## Ra2HfB4PbO12 (No. 148)
ML-HSE results
electronic permittivity: 3.31

## K2MgCl4 (No. 62)
ML-r²SCAN and r²SCAN+rVV10 results
electronic permittivity: 2.28

## CoAsP2O7 (No. 5)
ML-HSE06, on the structure from r²SCAN results
electronic permittivity in HSE06: 3.16

## lithium metatitanate (No. 15)
ML-r²SCAN results
electronic permittivity: 4.40

## Zn5NiO6 (No. 12)
ML-HSE06, on the structure from r²SCAN results
electronic permittivity: 4.42

## YReNSeF2 (R-3m)
ML-r²SCAN results
electronic permittivity by r2SCAN: 6.39

## PrAsO4 (I41/a)
ML-r²SCANh results
electronic permittivity: 3.56

## BaAu2GeSe4 (No. 23)
ML-r²SCAN and r²SCAN+rVV10 results
electronic permittivity: 7.26

## ScB3O6 (No. 5)
ML-r²SCAN results
electronic permittivity by r2SCAN: 2.78

## LiBSe2 (No. 122)
ML-HSE results
electronic permittivity: 5.75

## CaTi4O9 (C2/m)
ML-HSE results
electronic permittivity: 4.48

## Al2TeO4 (No. 87)
ML-r²SCAN and r²SCAN+rVV10 results
electronic permittivity: 4.25

## Al4In2Te11O2 (No. 161)
ML-HSE results
electronic permittivity: 8.7

## Ba2Y3Al5Te14 (P21)
ML-HSE results
electronic permittivity: 6.95

## B2SbP (P-4m2)
ML-HSE results
electronic permittivity: 9.6

## CdZn4Se5 (No. 119)
ML-r²SCAN results
electronic permittivity by r2SCAN: 6.44